## AgInSSe (Cc, No. 9), H_{S}, in the growth limit that most favours this defect
ML-r²SCAN+rVV10 with HSE06 band edges results
remark: further charges may be stable
energy of defect formation with the Fermi level at the gap centre: 1.45 eV

## As2S2Se (R-3m, No. 166), P_{Se}, in the growth limit that most favours this defect
ML-r²SCAN+rVV10 with HSE06 band edges results
remark: further charges may be stable
energy of defect formation with the Fermi level at the gap centre: 0.78 eV

## Ca2SeS (R-3m), Cl on S's site, in the growth that favours it most
ML-r²SCAN with HSE06 band edges results
remark: further charges may be stable
energy of defect formation with the Fermi level at the gap centre: -1.11 eV

## As6BaBeGa10Te8 (R3, No. 146), As_{Ga}, in the growth limit that most favours this defect
ML-r²SCAN with HSE06 band edges results
remark: further charges may be stable
energy of defect formation with the Fermi level at the gap centre: 1.45 eV

## Mg2V2O7 (P21/c), Si on V's site, in the growth that favours it most
ML-r²SCAN with HSE06 band edges results
remark: further charges may be stable
energy of defect formation with the Fermi level at the gap centre: 1.05 eV

## Y2Mo3O12 (yttrium molybdate) (Pba2, No. 32), Co_{Mo}, in the growth limit that most favours this defect
ML-r²SCAN with HSE06 band edges results
remark: further charges may be stable
energy of defect formation with the Fermi level at the gap centre: 4.40 eV

## SeTeZn2 (I-42d, No. 122), N_{Se}, in the growth limit that most favours this defect
ML-r²SCAN+rVV10 with HSE06 band edges results
remark: further charges may be stable
energy of defect formation with the Fermi level at the gap centre: 1.32 eV

## CaTiTeO6 (P312), Au on Ti's site, in the growth that favours it most
ML-r²SCAN with HSE06 band edges results
remark: further charges may be stable
energy of defect formation with the Fermi level at the gap centre: 2.44 eV

## Na23Nb8O32 (P1, No. 1), Mg_{Na}, in the growth limit that most favours this defect
ML-r²SCAN with HSE06 band edges results
remark: further charges may be stable
energy of defect formation with the Fermi level at the gap centre: -0.29 eV

## BiLuO3 (C2/c, No. 15), F_{O}, in the growth limit that most favours this defect
ML-r²SCAN with HSE06 band edges results
remark: further charges may be stable
energy of defect formation with the Fermi level at the gap centre: -0.04 eV

## C11H10O2 (P21, No. 4), As_{C}, in the growth limit that most favours this defect
ML-r²SCAN with HSE06 band edges results
remark: further charges may be stable
energy of defect formation with the Fermi level at the gap centre: 2.25 eV

## GaK2Se4Ti (I-42m, No. 121), V_{K}, in the growth limit that most favours this defect
ML-r²SCAN with HSE06 band edges results
remark: further charges may be stable
energy of defect formation with the Fermi level at the gap centre: 0.16 eV

## GaSbSi2 (P-42m, No. 111), V_{Si}, in the growth limit that most favours this defect
ML-r²SCAN with HSE06 band edges results
remark: further charges may be stable
energy of defect formation with the Fermi level at the gap centre: 1.97 eV

## SrZrO3 (strontium zirconium trioxide) (Imma, No. 74), V_{O}, in the growth limit that most favours this defect
ML-r²SCAN with HSE06 band edges results
remark: further charges may be stable
energy of defect formation with the Fermi level at the gap centre: -1.73 eV

## Co2La2O10Sn2Sr (P-3m1, No. 164), V_{Sr}, in the growth limit that most favours this defect
ML-r²SCAN with HSE06 band edges results
remark: further charges may be stable
energy of defect formation with the Fermi level at the gap centre: 0.76 eV

## CsCu3Lu2Se5 (Cmcm, No. 63), V_{Cu}, in the growth limit that most favours this defect
ML-r²SCAN+rVV10 with HSE06 band edges results
remark: further charges may be stable
energy of defect formation with the Fermi level at the gap centre: -0.50 eV

## YSc5N6 (C2/m), Mn on Sc's site
an ML model of the study of a defect (r²SCAN, against HSE06's band edges) results
remark: further charges may be stable
E_form (mid-gap Fermi level, growth conditions favoring the defect): 0.73 eV

## Hf2N2S (P-3m1, No. 164), Br_{N}, in the growth limit that most favours this defect
ML-r²SCAN with HSE06 band edges results
remark: further charges may be stable
energy of defect formation with the Fermi level at the gap centre: 3.07 eV

## CaLiS4U (Imma, No. 74), Br_{i}
an ML model of the study of a defect (r²SCAN, against HSE06's band edges, with one trapped carrier's self-interaction removed) results
remark: further charges may be stable
E_form (mid-gap Fermi level, growth conditions favoring the defect): 1.54 eV

## Cd3STe2 (Cc, No. 9), N_{Te}, in the growth limit that most favours this defect
ML-r²SCAN+rVV10 with HSE06 band edges results
remark: further charges may be stable
energy of defect formation with the Fermi level at the gap centre: 2.93 eV

## In7GaP8 (F-43m), interstitial Fe
an ML model of the study of a defect (r²SCAN+rVV10, against HSE06's band edges) results
remark: further charges may be stable
E_form (mid-gap Fermi level, growth conditions favoring the defect): 2.17 eV

## Mg3BN3 (magnesium boronitride) (P4/mmm, No. 123), Cr_{B}
an ML model of the study of a defect (r²SCAN, against HSE06's band edges, with one trapped carrier's self-interaction removed) results
remark: further charges may be stable
E_form (mid-gap Fermi level, growth conditions favoring the defect): 1.58 eV

## Ag3NbO2S2 (Cmm2, No. 35), Nb_{Ag}, in the growth limit that most favours this defect
ML-r²SCAN+rVV10 with HSE06 band edges results
remark: further charges may be stable
energy of defect formation with the Fermi level at the gap centre: 4.39 eV

## Bi5La3O12 (I-43m, No. 217), Yb_{Bi}
an ML model of the study of a defect (r²SCAN, against HSE06's band edges) results
remark: further charges may be stable
E_form (mid-gap Fermi level, growth conditions favoring the defect): 1.06 eV

## Na2Ta4O11 (R-3c), Bi on Na's site, in the growth that favours it most
ML-r²SCAN with HSE06 band edges results
remark: further charges may be stable
energy of defect formation with the Fermi level at the gap centre: -1.53 eV

## Mo2SSe3 (P3m1, No. 156), N_{Se}, in the growth limit that most favours this defect
ML-r²SCAN+rVV10 with HSE06 band edges results
remark: further charges may be stable
energy of defect formation with the Fermi level at the gap centre: 1.13 eV

## Ag2InAlTe4 (Pc), Al vacancy, in the growth that favours it most
ML-r²SCAN with HSE06 band edges results
remark: further charges may be stable
energy of defect formation with the Fermi level at the gap centre: 1.38 eV

## GeO5Sc2 (Cmc21, No. 36), As_{Ge}
an ML model of the study of a defect (r²SCAN, against HSE06's band edges) results
remark: further charges may be stable
E_form (mid-gap Fermi level, growth conditions favoring the defect): 0.49 eV

## CuGaGe2P4 (I-4, No. 82), H_{i}
an ML model of the study of a defect (r²SCAN+rVV10, against HSE06's band edges) results
remark: further charges may be stable
E_form (mid-gap Fermi level, growth conditions favoring the defect): 1.92 eV

## Bi8S3Sb4Se3 (P-1, No. 2), Fe_{Bi}
an ML model of the study of a defect (r²SCAN+rVV10, against HSE06's band edges) results
remark: further charges may be stable
E_form (mid-gap Fermi level, growth conditions favoring the defect): 1.52 eV

## BCl2O3RbZn2 (R32, No. 155), H_{i}, in the growth limit that most favours this defect
ML-r²SCAN with HSE06 band edges results
remark: further charges may be stable
energy of defect formation with the Fermi level at the gap centre: 1.36 eV

## Al3GaP4 (P-43m, No. 215), Mg_{Ga}, in the growth limit that most favours this defect
ML-r²SCAN with HSE06 band edges results
remark: further charges may be stable
energy of defect formation with the Fermi level at the gap centre: 0.65 eV